Properties predicted by machine learning for materials that may not exist (not simulated directly):

| crystal | space group | system | functional | surface energy [J/m²] |
|---|---|---|---|---|
| Fe3Ge2 | P-6m2 | (0001) facet | ML-r2SCAN | 1.33 |
| ZrIn4Rh12W | P4/mmm | (113) surface | ML-r2SCAN | 1.95 |
| MnW2Zr6 | P-62m | (10-10) facet | ML-r2SCAN | 1.80 |
| CdMnPt | Imm2 | (011) facet | ML-r2SCAN | 1.24 |
| O3W | P21/c | (10-2) facet | ML-r2SCAN | 0.61 |
| Cu2N2Zn | R-3m | (10-11) facet | ML-r2SCAN | 0.70 |
| B4MnNbTa | Imm2 | (010) facet | ML-PBEsol | 3.14 |
| HfTiZnC | P3 | (0001) surface | ML-r2SCAN | 1.68 |
| Ga8Ni | R-3 | (01-12) facet | ML-r2SCAN | 0.55 |
| Na3Sc3TeS8 | R-3m | (11-20) surface | ML-r2SCAN+D4 | 0.59 |
| Au2Sc5Tl5 | R-3m | (10-14) facet | ML-r2SCAN | 0.99 |
| LiSbSr2Te | P63/mmc | (10-12) facet | ML-r2SCAN+rVV10 | 0.73 |
| Al2As3Ga | Cc | (33-1) facet | ML-r2SCAN | 0.82 |
| Ta4AlC2 | Cmcm | (011) surface | ML-PBEsol | 2.70 |
| Au6Ni6PdRhV2 | P4/mmm | (100) facet | ML-r2SCAN | 1.61 |
| PtTeY4 | Pnma | (001) facet | ML-r2SCAN | 0.86 |